Estimated by a model fitted to DFT

When one N atom in place of a host O atom adjacent to a single Be interstitial in monoclinic HfO2 (P21/c) is calculated with estimated HSE06, the binding energy (positive if they attract) (between neutral defects) is 3.01 eV.